Neither calculated nor measured, every value below is a machine-learned model's estimate of what the named method would find. Some random noise has been added.

The segregation energy obtained with ML-estimated r2SCAN for one S atom in place of a host Si atom at the plane of contact between RuO2 and Si(001) (remark: an idealized interface) is -2.55 eV.
ML-estimated r2SCAN predicts the dopant segregation energy for substitutional S on the Si site at the buried interface of TiPdGe-covered Si(001) (remark: an idealized interface) to be -2.4 eV.
We consider one N atom in place of a host Si atom at the HfGe/Si(111) interface (remark: an idealized interface), for which the ML-estimated r2SCAN interfacial segregation energy is -3.8 eV.
With ML-estimated r2SCAN+rVV10, the separation energy per unit area (after relaxation, impurity kept on the side that minimizes the energy) for Cd(0001) on FeSi-type CoSi(110) with 3.7e14 O atoms per square centimetre where the two meet (remark: this method has passed no lab check, and failed one on pairs that react) is 1.27 J/m².
According to ML-estimated r2SCAN, the interfacial segregation energy (energy at the preferred interface site, taking the semiconductor interior as zero) for the Mg_Si substitutional defect at the Si(001) face beneath a layer of Ti3Sb (remark: an idealized interface) equals -3.0 eV.
The short answer is that the ML-estimated r2SCAN+rVV10 relaxed separation energy per unit area for the Ag(001)/PdCoO2(01-12) (delafossite structure) boundary decorated with 0.40 ML of Cl (remark: this method has passed no lab check, and failed one on pairs that react) is 0.8 J/m2.
Entry for an interstitial F atom where amorphous Ta0.7La0.3O2.2 meets Si(001) (remark: an idealized interface; a learned potential made the glass): ML-estimated r2SCAN segregation energy (final minus initial energy as the dopant leaves the semiconductor interior for the best interface site) = about -2.13 eV.
Evaluating the neutral complex binding energy for a defect pair in bulk 2H-WS2 with Sc at an interstitial site next to one N atom in place of a host S atom with ML-estimated HSE06 gives 2.90 eV.
Within the ML-estimated r2SCAN+rVV10 approximation, the impurity-modified work of separation for the TiAl(101)/TiSi-ended Ti5Si3(0001) (Mn5Si3 structure) junction incorporating 0.79 ML of S (remark: this method has passed no lab check, and failed one on pairs that react) takes the value 1.63 J/m2.
As for a single Co interstitial where TiIr (relaxed from COD 1523519) meets Si(110) (remark: an idealized interface), the segregation energy with ML-estimated r2SCAN comes out at -2.27 eV.
Based on ML-estimated HSE06, the binding energy (cost of moving the two defects far apart, all species neutral) for a substitutional Al atom directly beside the Pd_i defect in C is estimated at 6.3 eV.
ML-estimated r2SCAN predicts the interface segregation energy for the Cl interstitial in the interfacial region of ZrSi/Ge(110) (remark: an idealized interface) to be -1.89 eV.
If you need the neutral-pair binding energy for the La monovacancy immediately neighbouring Co occupying one La site in rhombohedral LaAlO3, ML-estimated HSE06 gives -0.3 eV.
